Neither calculated nor measured, every value below is a machine-learned model's estimate of what the named method would find. Some random noise has been added.

With surrogate HSE06 hybrid DFT, the binding energy of the complex (positive = bound) for neutral defects for the complex formed by a Zn vacancy defect and Zn-site Sb in wurtzite zinc oxide is about 3.9 eV.
[surrogate HSE06 hybrid DFT] The binding energy (neutral defects, energy released on pairing) for a complex of W at an interstitial site and H at an interstitial site in cassiterite (tin dioxide) is about -0.5 eV.
Surrogate HSE06 hybrid DFT | Zn on W's site next to interstitial Na in 2H-WSe2 (P63/mmc) | complex binding energy for neutral pair from neutral constituents (positive means attraction) | about 1.04 eV
System: the antimony–palladium complex (Sb_{P}–Pd_{i}) in zinc-blende InP; functional: surrogate HSE06 hybrid DFT; E_b (neutral pair from neutral constituents, isolated defects minus complex): 0.63 eV.
Within surrogate HSE06 hybrid DFT, the association energy (positive = bound) for neutral defects for the vacancy–W complex (Vac(O)–W(Zr)) in ordered Hf0.5Zr0.5O2 (Pc, atomically ordered alloy) comes to about 2.2 eV.
According to surrogate HSE06 hybrid DFT, the pair binding energy (> 0 is attractive) for neutral pair from neutral constituents for N on the O site neighboring H at an interstitial site in ferroelectric orthorhombic HfO2 equals 4.3 eV.
Next is the complex formed by an interstitial sodium atom and an interstitial vanadium atom in beta-Ga₂O₃, where surrogate HSE06 hybrid DFT puts the binding energy (positive if they attract) (between neutral defects) at about 0.4 eV.
We consider the Ti adatom with the N-on-Se substitution as its nearest neighbour in 1L-MoSe₂, for which the surrogate HSE06 hybrid DFT pair binding strength (energy by which the neutral pair lies below its separate neutral constituents) is about 2.68 eV.
Next is the O interstitial complexed with a Ga dopant on a B site in zinc-blende boron arsenide, where surrogate HSE06 hybrid DFT puts the binding energy (positive if they attract) (between neutral defects) at 0.4 eV.
Here the binding energy E$_b$ (energy released on pairing) for neutral pair from neutral constituents for In on Be's site next to interstitial O in wurtzite BeO (P63mc) is given by surrogate HSE06 hybrid DFT as 5.5 eV.
Note that the surrogate HSE06 hybrid DFT binding energy Eb (neutral pair from neutral constituents, energy cost of separating the pair) for a defect pair of interstitial Li and a C dopant on a S site in zinc-blende ZnS is 3.6 eV.
For an interstitial Zn atom paired with a vacant Zr site in ordered Hf0.5Zr0.5O2 (Pc, monoclinic, ordered alloy), the surrogate HSE06 hybrid DFT E_bind (neutral defects, energy cost of separating the pair) is 9.0 eV.
Within the surrogate HSE06 hybrid DFT approximation, the Eb for neutral defects (positive means attraction) for the (F_C + Co_i) complex in 4H-silicon carbide (P63mc, hexagonal) takes the value about 3.7 eV.
The complex binding energy (positive if bound) for neutral defects for the Na_Sr-Te_O associate in antiferrodistortive strontium titanate, according to surrogate HSE06 hybrid DFT, is 1.29 eV.
The pairing energy (neutral pair from neutral constituents, energy cost of separating the pair) obtained with surrogate HSE06 hybrid DFT for H on O's site next to interstitial Zr in tetragonal SrTiO3 (I4/mcm) is 0.79 eV.
Note that the surrogate HSE06 hybrid DFT binding energy (positive if they attract) (between neutral defects) for a pair made of interstitial Ta and a Mn-for-Sn substitution (Ta_i–Mn_Sn) in rutile O2Sn (P4_2/mnm, no. 136) is 3.5 eV.
